# Values estimated by a neural network for materials that may not exist

Within ML-HSE06 on a learned potential's paths, Po migration by the vacancy mechanism in Ti2PoO6 (P-1) (charge: 2, path: the easiest) is found to have a migration barrier of 2.35 eV.

An O interstitial (O(i)) in calcium orthogermanate (Pna21) (at the chemical potential limit most favorable to the defect) was studied in ML-r²SCAN with HSE06 band edges (remark: further charges may be stable), where its formation energy with Fermi level in mid gap equals 1.90 eV.

Within ML-r²SCAN on a learned potential's paths, Cu diffusion via vacancies in InCu3 (Cmcm) (path: the easiest) is found to have a migration barrier of 0.54 eV.

Within ML-r²SCAN with HSE06 band edges, GaN(000-1) covered by MoN (remark: this method failed a lab check) is found to have an electron barrier of 1.45 eV.

CoW4Si (P4/mcc) was studied in ML-r2SCAN, where its formation energy equals -0.07 eV/atom.

Hg2Al4HoTe4S12 (P41212) was studied in ML-r2SCAN (remark: without LO-TO splitting), where its highest zone-center phonon frequency equals 481 cm-1.

Within ML-HSE06+SOC, the interface of InAsP (81.25% P) with Al0.625Ga0.375As0.6875Sb0.3125 grown on AlAs0.375P0.625(001) (remark: this method failed a lab check) is found to have an electron barrier from the first layer into the second of 0.31 eV.

Within ML-HSE06, amorphous Si44Al37Zn19 oxide (remark: a learned potential made the glass) is found to have an estimated gap with tail states of 5.11 eV.